Estimates for ideal, clean interfaces

Q: What does ML-estimated r2SCAN+rVV10 give for a film of La(0001) [P6_3/mmc] on Pt3Ge(101) [I4/mcm]?
A: The ideal work of separation is 3.83 J/m2.

Task: estimate the ML-estimated r2SCAN+rVV10 result for a film of Pd2Ge(10-10) [P-62m] on ScSi(010) [Cmcm].
Answer: ideal work of separation 2.88 J/m2

Task: estimate the ML-estimated r2SCAN+rVV10 result for a film of ThNi2(10-10) [P6/mmm] on Zr2Se(100) [Pnnm].
Answer: ideal work of separation 3.1 J/m2

Task: estimate the ML-estimated r2SCAN+rVV10 result for Li(110) on top of SnO2(100) (remark: this method failed a lab check: a work of adhesion's change between two substrates).
Answer: ideal work of separation 2.99 J/m2